ML estimates for known or invented materials

| crystal | symmetry | functional | longitudinal sound speed [km/s] |
|---|---|---|---|
| tetragonal Sc14Cu4Ni9Au | #123 | ML-r2SCAN meta-GGA | 5.36 |
| rhombohedral La4GeP2S | #166 | ML-r2SCAN meta-GGA | 4.88 |
| orthorhombic MgHfY | #65 | ML-r2SCAN meta-GGA | 3.91 |
| rhombohedral ScPd6In8 | #148 | ML-r2SCAN meta-GGA | 4.25 |
| tetragonal Ni2FZn3 | #123 | ML-r2SCAN meta-GGA | 4.95 |
| orthorhombic MnPd4Ag | #65 | ML-r2SCAN meta-GGA | 4.57 |
| orthorhombic Ag5AuGa2 | #71 | ML-r2SCAN meta-GGA | 3.52 |
| cubic TiRuBeSn | #216 | ML-r2SCAN meta-GGA | 5.53 |
| TiNbIn2Sn5Au6 | P4mm | ML-r2SCAN meta-GGA | 3.47 |
| tetragonal LaRh3P | #107 | ML-r2SCAN meta-GGA | 5.02 |
| La2C2Se | C2/c | ML-r2SCAN meta-GGA | 4.52 |
| orthorhombic strontium squarate (SrC4O4) | #67 | ML-r2SCAN meta-GGA | 5.62 |